Calculated results with some random noise added

sinoite (Si2N2O), single H interstitial and a vacancy on the Si sublattice side by side by approximate HSE06 (remark: v_Si–H_i(-3) may not be converged) => transition level above valence band (-2/-3) 3.51 eV
wurtzite GaN, Mn_Ga substitutional defect immediately neighbouring one Cd atom in place of a host Ga atom by approximate HSE06 => binding energy of the -1 complex 0.15 eV
monoclinic ZrO2, extra H atom between lattice sites with La on the Zr sublattice as its nearest neighbour by approximate HSE06 => binding energy (positive if they attract) (La_Zr(0) + H_i(+1) → La_Zr–H_i(+1)) 0.46 eV
diamond cubic Si, Sn_Si-Te_Si complex by approximate HSE06 => +1/0 transition level relative to the CBM (downward) 0.33 eV
monoclinic HfO2, Nb_Hf substitutional defect with Mg occupying one Hf site as its nearest neighbour by approximate HSE06 (remark: the host may rearrange around Mg_Hf–Nb_Hf(+1)) => binding energy for Mg_Hf(0) + Nb_Hf(+1) → Mg_Hf–Nb_Hf(+1) 0.19 eV
W (Im-3m), Si_W + V_W complex, bcc by approximate r2SCAN => rate-limiting migration barrier (in all three dimensions) 1.78 eV
HfZrO4 (Pc), Y_Zr substitutional defect with Ti on the Hf sublattice as its nearest neighbour, an ordered alloy by approximate HSE06 => binding energy (positive if they attract) (Ti_Hf(0) + Y_Zr(0) → Ti_Hf–Y_Zr(0)) 0.11 eV
diamond, complex of a P_C substitution and silicon at a carbon site by approximate HSE06 => thermodynamic +1/-1 level above the valence band 4.45 eV
In2O3, Y substituting In and migrating via a In vacancy in the -3 charge state, bixbyite by approximate r2SCAN => migration enthalpy (in all three dimensions) 2.72 eV
NiSi2, Zn on Ni moving with a neighbouring V_Ni, fluorite-type by approximate r2SCAN (remark: In r2SCAN the search met a form with two or more host atoms on other elements' sites, 3.2 eV under the path's top) => migration enthalpy (in all three dimensions) 3.17 eV
TiO2 (P42/mnm), Ar migration by the interstitial mechanism, rutile, charge 0 by approximate r2SCAN (remark: In r2SCAN a form with the displaced host atom further from the guest, or the host further rearranged, lies up to 0.3 eV below the lowest compact form) => migration barrier (along [0 0 1]) 0.82 eV
4H-SiC, first-neighbour pair formed by one F atom in place of a host C atom and B substituting for Si by approximate HSE06 => transition level above valence band (+2/0) 1.92 eV
alpha-quartz SiO2 (P3221), single Cu interstitial and the N_O substitutional defect side by side by approximate HSE06 => transition level below conduction band (+2/+1) 7.25 eV
Y2O3 (Ia-3), Zr migration by the vacancy mechanism, bixbyite, on Y's site, paired with a vacancy of Y, charge -2 by approximate r2SCAN => migration barrier (in all three dimensions) 3.28 eV
CaF2 (Fm-3m), Hf_i [+2], fluorite-type, unpaired electrons: 2 by approximate HSE06 => kinetic barrier to long-range diffusion (in all three dimensions) 2.47 eV
cubic Sc2O3 (Ia-3), one F atom in place of a host O atom and N substituting for O on neighbouring sites by approximate HSE06 => position of the +2/+1 level above the VBM 2.05 eV
wurtzite AlN, Ge_Al-Ti_Al complex by approximate HSE06 => binding energy of the neutral pair 0.86 eV
zinc-blende ZnSe (F-43m), complex of Cl in place of one Se atom and In on the Zn site by approximate HSE06 => transition level above valence band (+2/0) 1.55 eV
θ-Al2O3, Pd in interstitial configuration [0] by approximate HSE06 => energy barrier for diffusion (excluding formation) (along [0 1 0]) 0.55 eV
wurtzite ZnO, Mg substituting for Zn immediately neighbouring a vacant O site by approximate HSE06 => fixed-charge binding energy (q = 0) -0.44 eV
ZrN, mobile interstitial O, rock-salt by approximate r2SCAN => migration barrier (in all three dimensions) 2.29 eV
YF3 (Pnma), Cu interstitial in the +1 charge state, orthorhombic by approximate HSE06 => migration barrier (along [0 1 0]) 0.61 eV
rhombohedral LaAlO3 (R-3c), complex of N substituting for O and the Hf-on-Al substitution at nearest-neighbour separation by approximate HSE06 => defect-pair binding energy for Hf_Al(+1) + N_O(+1) → Hf_Al–N_O(+2) 0.06 eV
β-Ga2O3, Cl-on-O substitution immediately neighbouring the S-on-O substitution by approximate HSE06 => neutral binding energy 0.39 eV
diamond-cubic Ge (Fd-3m), interstitial H adjacent to P substituting for Ge by approximate HSE06 => Fermi-level-dependent binding energy at the conduction band's bottom 0.97 eV
zinc-blende ZnTe, Cl interstitial with charge -1 by approximate r2SCAN => long-range migration barrier (in all three dimensions) 1.29 eV
zinc-blende SiGe (F-43m), 1NN complex of a single O interstitial with the Ga-on-Si substitution, an ordered alloy by approximate HSE06 => binding energy (positive if they attract) (between neutral defects) 0.63 eV
zinc-blende GaAs (F-43m), Ga_As-Ga_As complex by approximate HSE06 => binding energy associated with Ga_As(-1) + Ga_As(0) → Ga_As–Ga_As(-1) 1.04 eV
bulk hexagonal BN, O-on-N substitution immediately neighbouring one Be atom in place of a host B atom by approximate HSE06 (remark: at or just beyond a band edge in HSE06) => (0/-1) level measured from the valence band maximum 6.05 eV
rutile GeO2 (P42/mnm), complex of fluorine in place of one oxygen atom and a Ga_Ge substitution by approximate HSE06 => complex binding energy with E_F at the valence band's top 0.42 eV
2H-WSe2 (P63/mmc), Nb-on-W substitution adjacent to N occupying one Se site by approximate HSE06 => pair binding energy for a Fermi level at the conduction band's bottom -0.52 eV
In0.5Ga0.5As, with In and Ga in alternate (001) planes (the real alloy is mostly random), Sn_In-Te_As pair by approximate HSE06 => binding energy evaluated at mid-gap -0.55 eV